Estimates, from a fitted model

For each compound: ML-estimated band gap [eV]; ML-estimated volume per atom [Å³]; ML-estimated Debye temperature θ_D [K]
Ba2Ta0.94Nb0.06BiO6: 2.93 15.7 298
Bi1.99Eu0.01O2S [P-3m1]: 1.57 18.3 219
SrCl1.9Br0.1: 7.36 28 241
Ag₅CsS₃: 1.26 23 164
BiSeBr₀.₉₄F₀.₀₆: 1.42 29 134
Eu0.92Pr0.08PO4: 3.29 11.9 447
Dy₃K₄Se₁₄: 1.76 28 199
Sm₀.₀₆Yb₁.₉₄MgSe₄: 2.08 27 207
AsNSr₃: 1.21 26 307
cubic Cd₀.₉₁Zn₀.₀₉O [Fm3̄m]: 2.58 12.8 350
monoclinic GeIn₂Li₂O₆ [Cc]: 4.10 11.8 429
Bi₂Na₂S₆Sn: 1.35 25 216
Ge2O3: 3.73 13.9 339
tetragonal HfOSe [P4/nmm]: 2.22 16.1 318
CuIn0.93Cr0.07S2: 1.51 21 266
NaBi₀.₅Sb₀.₅O₃: 2.81 13.4 352
Eu₂GdH₇Pd: 1.24 12.6 302
LiScTe₂: 1.16 26 232
AgS₃ScSr: 2.31 21 294
BaNa2CO3F2: 6.15 13.9 338
Cs2HfCo3F15: 2.91 16.2 234
rhombohedral NaInS₀.₈₇Se₁.₁₃ [R3̄m]: 2.53 23 255
Cl₆K₂LiSc: 5.56 25 260
tetragonal AgRh₀.₃Co₀.₇Se₂ [I4̄2d]: 0.43 20 191
Cs₂O₂Sn: 2.76 27 160
CrEu₃NaSe₅: 1.26 25 221
Bi₂O₁₂Se₃: 3.60 14.3 264
Cd₃Na₂Se₈Sn₂: 2.00 29 159
FeCl₂.₉₉Br₀.₀₁: 2.22 23 209
Br₄C₂I₄Tl: 2.53 34 104
K5SbO5: 3.20 19.2 284
AlKSe₂: 3.54 28 191